Surrogate-model predictions

ML-r2SCAN+rVV10 predicts that Au(001) on an In$_2$O$_3$(11$\bar{2}$0) (corundum type) substrate (remark: this method failed a lab check: a work of adhesion's change between two substrates) has an ideal work of separation (W$_{sep}$) of 1.09 J/m².